Estimates, from a fitted model

For each compound: ML-estimated average atomic volume [Å³]; ML-estimated heat of formation [eV/atom]
ZrUO3 | 13.2 -3.5
La2U17NiRh | 23 -0.05
PuO5I2 | 16.9 -1.6
USnSe | 25 -1.0
NpLiCO5 | 13.0 -2.5